CaWO4 [I41/amd] / ML-DFT (r2SCAN) (remark: without LO-TO splitting) / maximum zone-center phonon frequency (no LO-TO splitting) 976 cm-1
TiAl2O5 [Amm2] / ML-r²SCANh (remark: without LO-TO splitting) / maximum zone-center phonon frequency (no LO-TO splitting) 873 cm-1
Na2HgSiSe4 [I-4] / ML-r²SCANh (remark: without LO-TO splitting) / maximum zone-center phonon frequency (no LO-TO splitting) 414 cm-1
Na2HfF6 [P2/c] / ML-r²SCAN+U (remark: without LO-TO splitting) / maximum zone-center phonon frequency (no LO-TO splitting) 584 cm-1
perovskite InBiO3 [Pna21] / ML-r²SCAN+U (remark: without LO-TO splitting) / maximum zone-center phonon frequency (no LO-TO splitting) 604 cm-1
Pb5MgTi2Nb2O15 [P-1] / ML-DFT (r2SCAN) (remark: without LO-TO splitting) / maximum zone-center phonon frequency (no LO-TO splitting) 819 cm-1
BaRaAc4O8 [Cmc21] / ML-DFT (r2SCAN) (remark: without LO-TO splitting) / maximum zone-center phonon frequency (no LO-TO splitting) 519 cm-1
Sr2Ti7O16 [R-3] / ML-DFT (r2SCAN) (remark: without LO-TO splitting) / maximum zone-center phonon frequency (no LO-TO splitting) 800 cm-1
Sb2Si3O9 [P63/m] / ML-hybrid DFT (HSE06) (remark: without LO-TO splitting) / maximum zone-center phonon frequency (no LO-TO splitting) 1144 cm-1
Pb2ZrHfO6 [R3m] / ML-r²SCANh (remark: without LO-TO splitting) / maximum zone-center phonon frequency (no LO-TO splitting) 808 cm-1
Gd3LuCr4As4O24 [C2] / ML-r²SCAN+U (remark: without LO-TO splitting) / maximum zone-center phonon frequency (no LO-TO splitting) 848 cm-1
Rb2Sn4SBr8 [I4/m] / ML-HSEsol (remark: without LO-TO splitting) / maximum zone-center phonon frequency (no LO-TO splitting) 252 cm-1
YScSe6 [R32] / ML-r²SCAN+rVV10 (remark: without LO-TO splitting) / maximum zone-center phonon frequency (no LO-TO splitting) 275 cm-1
AuHoN2 [R-3m] / ML-DFT (r2SCAN) (remark: without LO-TO splitting) / maximum zone-center phonon frequency (no LO-TO splitting) 771 cm-1
Ca2CrNbO6 [Ibam] / ML-r²SCAN+U (remark: without LO-TO splitting) / maximum zone-center phonon frequency (no LO-TO splitting) 841 cm-1
Sb2Zr2O7 [P-1] / ML-DFT (r2SCAN) (remark: without LO-TO splitting) / maximum zone-center phonon frequency (no LO-TO splitting) 790 cm-1
LiGdS2 [R-3m] / ML-DFT (r2SCAN) (remark: without LO-TO splitting) / maximum zone-center phonon frequency (no LO-TO splitting) 305 cm-1
Cu2ZnTiSe4 [I-42m] / ML-HSE06+D3 (remark: without LO-TO splitting) / maximum zone-center phonon frequency (no LO-TO splitting) 328 cm-1
double perovskite Ba2LuNbO6 / ML-r²SCAN+U (remark: without LO-TO splitting) / maximum zone-center phonon frequency (no LO-TO splitting) 816 cm-1
Bi2Cu2Ru2TeSe [P4mm] / ML-DFT (r2SCAN) (remark: without LO-TO splitting) / maximum zone-center phonon frequency (no LO-TO splitting) 229 cm-1
K3V5O14 [P31m] / ML-r²SCANh (remark: without LO-TO splitting) / maximum zone-center phonon frequency (no LO-TO splitting) 1052 cm-1
RbSnPO4 [C2/c] / ML-DFT (r2SCAN) (remark: without LO-TO splitting) / maximum zone-center phonon frequency (no LO-TO splitting) 1129 cm-1
MoO3 [Pnma] / ML-DFT (r2SCAN) (remark: without LO-TO splitting) / maximum zone-center phonon frequency (no LO-TO splitting) 1027 cm-1
Y2Hg2SeS3 [C2] / ML-HSEsol (remark: without LO-TO splitting) / maximum zone-center phonon frequency (no LO-TO splitting) 328 cm-1
InC4N2H4Cl3 [C2/c] / ML-r²SCAN+rVV10 (remark: without LO-TO splitting) / maximum zone-center phonon frequency (no LO-TO splitting) 3297 cm-1
HgMg2S3 [Cmc21] / ML-r²SCAN+rVV10 (remark: without LO-TO splitting) / maximum zone-center phonon frequency (no LO-TO splitting) 358 cm-1
trirutile Li2GeF6 / ML-DFT (r2SCAN) (remark: without LO-TO splitting) / maximum zone-center phonon frequency (no LO-TO splitting) 669 cm-1
C9H9NO3S [P-1] / ML-DFT (r2SCAN) (remark: without LO-TO splitting) / maximum zone-center phonon frequency (no LO-TO splitting) 3215 cm-1
Ti3SnO [Cmcm] / ML-DFT (r2SCAN) (remark: without LO-TO splitting) / maximum zone-center phonon frequency (no LO-TO splitting) 496 cm-1
TaWS4 [Pm] / ML-r²SCAN+rVV10 (remark: without LO-TO splitting) / maximum zone-center phonon frequency (no LO-TO splitting) 417 cm-1
K2ZnGeS4 [I-4] / ML-r²SCAN+rVV10 (remark: without LO-TO splitting) / maximum zone-center phonon frequency (no LO-TO splitting) 395 cm-1
SrSn3O4 [P-62c] / ML-DFT (r2SCAN) (remark: without LO-TO splitting) / maximum zone-center phonon frequency (no LO-TO splitting) 627 cm-1